# Approximate values from a learned model for materials that may not exist (not calculations)

crystal; space group; theory; remark; result
KSrIrH6; F-43m; ML-DFT-HSE06; -; predicted band gap 4.6 eV
tetragonal Ra3CaSn2O6; P4/mcc; ML-DFT-r2SCAN; -; bulk modulus 62 GPa
Si0.45Y0.31Ge0.24O1.845 glass; -; ML-r2SCAN with HSE06's shift; "a learned potential made the glass; this method failed a lab check"; predicted Tauc gap 5.7 eV
single-layer BiOCl supported on Ir(111); -; ML-r2SCAN+rVV10 with HSE06 band edges; this method failed a lab check; electron barrier 0.3 eV